## amorphous Fe68Si19K13 oxide
ML-r2SCAN+rVV10 results
remark: a learned potential made the glass
mean cation coordination number: 4.96

## a-Si32.6Y6.7O31.6N29.1
ML-r2SCAN+rVV10 results
remark: a learned potential made the glass
mean cation coordination number: 4.38